Surrogate-model predictions

Task: estimate the estimated r²SCAN+rVV10 result for the orthorhombic YGe₃(010)/D0a Cu₃Al(001) interface.
Answer: work of separation 2.7 J/m²

Q: What does estimated r²SCAN+rVV10 give for the orthorhombic Y₃Ge₄(001)/monoclinic Ga₂Se₃(010) interface (remark: this method failed a lab check: work of separation)?
A: The work of separation is 1.6 J/m².

Q: What does estimated r²SCAN+rVV10 give for the body-centered cubic Ta(111)/cubic InSb(111)A interface (remark: this method failed a lab check: work of separation)?
A: The work of separation is 2.8 J/m².

Task: estimate the estimated r²SCAN+rVV10 result for P63/mmc Zn(10-10) on R-3 In6WO12(0001) (remark: this method failed a lab check: work of separation).
Answer: work of separation 0.7 J/m²

Q: What does estimated r²SCAN+rVV10 give for the CaF2-type NiSi₂(110)/orthorhombic Ca₂SnO₄(101) interface (remark: this method failed a lab check: work of separation)?
A: The work of separation is 1.5 J/m².

Q: What does estimated r²SCAN+rVV10 give for the cubic TiIr₃(110)/body-centered cubic W(111) interface?
A: The work of separation is 6.5 J/m².

Task: estimate the estimated r²SCAN+rVV10 result for an Ir(001) coating on Al-terminated Ti₂AlN(0001) (remark: this method has passed no lab check, and failed one on pairs that react).
Answer: work of separation 5.7 J/m²

Task: estimate the estimated r²SCAN+rVV10 result for the tetragonal Nb₅Si₃(100)/tetragonal Ba₄As₂O(001) interface (remark: this method failed a lab check: work of separation).
Answer: work of separation 1.7 J/m²

Task: estimate the estimated r²SCAN+rVV10 result for the orthorhombic IrSi(010)/tetragonal AlInP₂(100) [zincblende (110)] interface (remark: this method failed a lab check: work of separation).
Answer: work of separation 2.1 J/m²

Task: estimate the estimated r²SCAN+rVV10 result for the body-centered cubic Li(100)/B35 CoSn(0001) interface.
Answer: work of separation 2 J/m²

Task: estimate the estimated r²SCAN+rVV10 result for the hexagonal ZnS(0001)A/cubic K₂O(111) interface.
Answer: work of separation 0.4 J/m²

Task: estimate the estimated r²SCAN+rVV10 result for an AgMg(110) coating on polar orthorhombic hafnia-structured HfO₂(210) (remark: this method failed a lab check: a work of adhesion's change between two substrates).
Answer: work of separation 1.3 J/m²

Task: estimate the estimated r²SCAN+rVV10 result for Fd-3m SrPd2(100) on F-43m GaAs(100) (remark: this method failed a lab check: work of separation).
Answer: work of separation 2.4 J/m²

Task: estimate the estimated r²SCAN+rVV10 result for P63/mmc NiSb(10-11) on P63mc InN(11-20) (remark: this method failed a lab check: work of separation).
Answer: work of separation 1.8 J/m²

Q: What does estimated r²SCAN+rVV10 give for Fm-3m LaTe(100) on P21212 Pd7Se4(100)?
A: The work of separation is 2.2 J/m².

Task: estimate the estimated r²SCAN+rVV10 result for the hexagonal Hf₅Ge₃(10-10)/tetragonal Pd₄Se(001) interface.
Answer: work of separation 4.9 J/m²

Task: estimate the estimated r²SCAN+rVV10 result for a Mg(0001) coating on MoSi-terminated Mo₃Si(001) (remark: this method has passed no lab check, and failed one on pairs that react).
Answer: work of separation 2.2 J/m²

Q: What does estimated r²SCAN+rVV10 give for the hexagonal Pt₂B(0001)/trigonal ZrSe₂(0001) interface (remark: this method failed a lab check: work of separation)?
A: The work of separation is 0.9 J/m².

Task: estimate the estimated r²SCAN+rVV10 result for the α-Ti₂Se(100)/tetragonal NbP(103) interface.
Answer: work of separation 3.6 J/m²

Task: estimate the estimated r²SCAN+rVV10 result for the cubic YNiBi(110)/cubic PbSe(100) interface.
Answer: work of separation 1.1 J/m²

Task: estimate the estimated r²SCAN+rVV10 result for the tetragonal TiAl₃(112)/orthorhombic Nb₂C(100) interface.
Answer: work of separation 3.3 J/m²

Task: estimate the estimated r²SCAN+rVV10 result for the TaN(10-10) (P-6m2)/orthorhombic RuAs₂(101) interface (remark: this method failed a lab check: work of separation).
Answer: work of separation 1.4 J/m²

Q: What does estimated r²SCAN+rVV10 give for the body-centered cubic V(110)/orthorhombic perovskite SrNbO₃(010) interface?
A: The work of separation is 3.3 J/m².

Q: What does estimated r²SCAN+rVV10 give for the orthorhombic PtGe(001)/face-centered cubic Au(100) interface?
A: The work of separation is 2.3 J/m².